Predictions of a model fitted to DFT (not calculations).

ML-DFT (r2SCAN) gives Sc3Pd on amorphous SiO2 (remark: a learned potential made the glass; this method failed a lab check) an effective workfunction Φ_eff of 3.33 eV.

ML-DFT (r2SCAN) predicts that the interface between AuRu and a-SiO2 (remark: a learned potential made the glass; this method failed a lab check) has an effective workfunction Φ_eff of 4.65 eV.

ML-DFT (r2SCAN) predicts that the interface between crystalline W3ZrC4 and a-HfO2 (remark: a learned potential made the glass; this method failed a lab check) has an effective workfunction Φ_eff of 4.05 eV.

ML-DFT (r2SCAN) predicts that the interface between Pb3Zn and a-HfSiO4 (remark: a learned potential made the glass; this method failed a lab check) has an effective workfunction Φ_eff of 4.22 eV.

ML-DFT (r2SCAN) gives the interface between Zr3Pd and a-ZrO2 (remark: a learned potential made the glass; this method failed a lab check) an effective workfunction Φ_eff of 3.70 eV.

ML-DFT (r2SCAN) gives crystalline W3ScN4 on amorphous Al2O3 (remark: a learned potential made the glass; this method failed a lab check) an effective workfunction Φ_eff of 4.48 eV.

ML-DFT (r2SCAN) predicts that the interface between largely disordered NiSc and a-HfO2, interfacial oxygen 4.5 nm⁻² (remark: a learned potential made the glass; this method failed a lab check) has an effective workfunction Φ_eff of 3.56 eV.

ML-DFT (r2SCAN) gives the interface between Sb3Mo and a-HfO2, interfacial oxygen 4.5 nm⁻² (remark: a learned potential made the glass; this method failed a lab check) an effective workfunction Φ_eff of 4.92 eV.

ML-DFT (r2SCAN) gives the interface between crystalline HfMoC2 and a-Al2O3, interfacial oxygen 7 nm⁻² (remark: a learned potential made the glass; this method failed a lab check) an effective workfunction Φ_eff of 4.53 eV.

ML-DFT (r2SCAN) predicts that the interface between crystalline AlMo and a-ZrO2, interfacial oxygen 4.5 nm⁻² (remark: a learned potential made the glass; this method failed a lab check) has an effective workfunction Φ_eff of 3.90 eV.

ML-DFT (r2SCAN) gives the interface between Fe3Sn and a-HfSiO4 (remark: a learned potential made the glass; this method failed a lab check) an effective workfunction Φ_eff of 4.65 eV.

ML-DFT (r2SCAN) gives the interface between Pb3Ba and a-HfO2 (remark: a learned potential made the glass; this method failed a lab check) an effective workfunction Φ_eff of 3.41 eV.